Estimated by a model fitted to DFT

tetragonal Zr3GeO8 (001) covered by cubic ScB12 (110); surrogate r2SCAN+rVV10 (remark: this method failed a lab check: work of separation); interfacial work of separation 2.6 J/m2
cubic YZn (110) covered by tetragonal TaAs (103); surrogate r2SCAN+rVV10; interfacial work of separation 2.6 J/m2
P-3m1 TiTe2(0001) on Cmmm Ta5B6(010); surrogate r2SCAN+rVV10; interfacial work of separation 1 J/m2
Tl(0001) on BeO(10−10) (wurtzite structure); surrogate r2SCAN+rVV10 (remark: this method failed a lab check: a work of adhesion's change between two substrates); interfacial work of separation 0.5 J/m2